tetragonal Li<sub>2</sub>MgSnTe<sub>4</sub> [I-42m] | ML-r2SCAN+rVV10 | κ<sub>L</sub> (avg., isotopically pure, 300 K, r2SCAN-BTE) 4 W/mK
NiSc on an a-Al<sub>2</sub>O<sub>3</sub> substrate, interfacial oxygen 2 nm⁻² | ML-r2SCAN meta-GGA (remark: a learned potential made the glass) | unrelaxed W<sub>ad</sub> 3.3 J m-2
orthorhombic Sr<sub>2</sub>CaIr [Cmcm] | ML-DFT-LDA | predicted bandgap 0.0 eV
trigonal ScCu<sub>2</sub>P<sub>2</sub> [P-3m1] | ML-r2SCAN meta-GGA | shear elastic modulus 46 GPa
W [Pm-3n], dilute Co solute | ML-r2SCAN meta-GGA | dissolution energy from the elemental solute 0.8 eV
AgCu9Be5Si5Te20 [I-4] | ML-DD-RSH-CAM with spin-orbit coupling | predicted bandgap 1.3 eV
CaHfSi3O9 [P-6c2], Au on Hf's site | ML-r2SCAN with HSE06 band edges (remark: further charges may be stable) | E(−/0) - E<sub>VBM</sub> 2.3 eV
monoclinic Ca<sub>3</sub>NS [C2/c] | ML-r2SCAN, quasi-harmonic to first order | mean linear thermal expansion coefficient at 300 K from r2SCAN 14 10⁻⁶/K
K2Zn2Mg2Ge3O11 [Imma] | ML-r2SCAN meta-GGA | shear elastic modulus 56 GPa
CsLiNbOF5 [Pbcn] | ML-r2SCAN meta-GGA | valence-band hole effective mass 20 m0
amorphous Hf<sub>0.54</sub>La<sub>0.24</sub>Ge<sub>0.22</sub>O<sub>1.88</sub> | ML-r2SCAN+rVV10 (remark: a learned potential made the glass) | ΔE<sub>f</sub> -3.3 eV atom⁻¹
tetragonal BaMg<sub>3</sub>O<sub>4</sub> [P4/nmm] | ML-r2SCAN meta-GGA | formation energy from the elements -2.8 eV atom⁻¹